# ML estimates for real and hypothetical materials (not simulated directly)

We ran ML-DFT (r2SCAN) on AgBe2GaS4 (110) (I-42m, no. 121) and found that its specific surface energy is 0.51 J/m2.
When Ag2MgSnTe4 (110) (I-42m, no. 121) is calculated with ML-r2SCAN+rVV10, the specific surface energy is 0.45 J/m2.